This document contains no calculations or measurements, only machine-learned estimates of what each named method would give. Some random noise has been added.

Entry for Ta on Ge's site next to interstitial W in zinc-blende SiGe (F-43m, an ordered alloy): ML-DFT-HSE06 binding energy of the complex for neutral pair from neutral constituents (> 0 is attractive) = 1.17 eV.
ML-DFT-HSE06 predicts the E_bind (neutral pair from neutral constituents, > 0 is attractive) for a gold–tungsten defect pair (Au(i)–W(i)) in ZnSe (zinc monoselenide) to be 1.0 eV.
The ML-r2SCAN+rVV10 number for the interfacial work of separation of an interface holding 6.7e14 atoms/cm² of chlorine between K (110) and Ta-ended tungsten carbide-type TaN (0001) (remark: this method has passed no lab check, and failed one on pairs that react) is 0.71 J/m^2.
The ML-DFT-HSE06 prediction for the binding energy Eb for neutral defects (positive means attraction) of the ruthenium-tin pair (Ru_{Sc}–Sn_{Sc}) in C-type scandium oxide is about 0.5 eV.
The ML-DFT-r2SCAN number for the interfacial segregation energy (energy at the preferred interface site, taking the semiconductor interior as zero) of a single beryllium atom replacing Si at an interface site in the Gd (hcp)/SiGe (001) stack (remark: an idealized interface) is -1.2 eV.
At the ML-DFT-r2SCAN level, the interface segregation energy for an extra sulfur atom between lattice sites sitting between the BaGe (relaxed from COD 2311050) film and the Si (001) surface (remark: an idealized interface) is about -4.2 eV.
The ML-DFT-HSE06 result for the total neutral-cluster binding energy of a dopant-vacancy complex of composition InBe3V in germanium (Ge) is 2.1 eV.
In the ML-DFT-r2SCAN description of Au (001)/ScB₂ (101̄1) with oxygen impurities at 2.9e14 cm⁻² between film and substrate (remark: not checked against measurements), the relaxed adhesion energy (work per area to split the interface, minimized over which surface keeps the impurity) is 1.3 J/m^2.
This section concerns the Ag_i defect held at the vacancy-dopant cluster Sn4V in diamond-cubic Ge (Fd-3m), whose interstitial trapping energy (energy before capture minus energy after, neutral charge states throughout) in ML-DFT-HSE06 is 1.3 eV.
ML-DFT-r2SCAN energy of segregation (dopant at the optimal interface site minus dopant in the semiconductor) for tellurium on the Si sublattice at the Si (001) face beneath a layer of Au₂Ga (remark: an idealized interface): -2.0 eV.
The ML-DFT-r2SCAN value of the best-site segregation energy (interface minus semiconductor interior) for interstitial tungsten at the boundary between Si (110) and a film of Sc₃In (remark: an idealized interface) is about -1.8 eV.
The bulk-to-interface transfer energy (dopant energy at the best interface site minus that in the semiconductor) that ML-DFT-r2SCAN assigns to Ru on Si (111) with molybdenum at an interstitial site at the interface (remark: an idealized interface) is -2.2 eV.
ML-DFT-HSE06 puts the binding energy (positive if they attract) (between neutral defects) for O on Se's site next to interstitial Cu in zinc-blende ZnSe (F-43m) at 0.7 eV.
Checked the ML-DFT-HSE06 complex binding energy (positive means attraction) for neutral pair from neutral constituents for Br_Si-Hᵢ in zinc blende SiGe (F4̄3m, alloy in an ordered configuration) and got about 1.82 eV.
If ML-DFT-HSE06 is used for the Mo(i)–Br(C) pair in 4H-carborundum (P6_3mc), the resulting binding energy Eb (neutral defects, energy cost of separating the pair) is about 1.3 eV.
The entry for the complex formed by aluminum-site zirconium and aluminum-site tin in wurtzite AlN (P63mc, hexagonal) records the ML-DFT-HSE06 association energy for neutral defects (energy released on pairing) as 0.58 eV.
Property: segregation energy (final minus initial energy as the dopant leaves the semiconductor interior for the best interface site); system: a substitutional tin atom at the Si (001) face beneath a layer of Y₂Au (remark: an idealized interface); ML-DFT-r2SCAN value: -0.6 eV.
